Estimates, from a fitted model

# ML-estimated Young's modulus [GPa]; ML-estimated Debye temperature [K]
TlZn2O4 108 326
ZrC0.2338N0.7013 404 614
Zr0.87V0.13C 401 694
Ni2Sb2TmZr 160 348
Ti0.04Nb0.96C (space group Fm-3m) 475 782
Mn0.2Nb0.8C 413 684
Cr0.8Rh0.2NbO4 250 580
Zr0.9Y0.1O1.926 215 550
Ca4MgFe4H6C2O18 (space group C2/m) 96 477
Pt0.83Yb3.17In3Ge4 92 223
K3NbO4 37.3 277
ErV3W24 321 348
AsO4Rh 164 454
Ge4Hf2Sr3 97 261
AsCoZr 237 440
Sn0.94Mo0.06C 195 427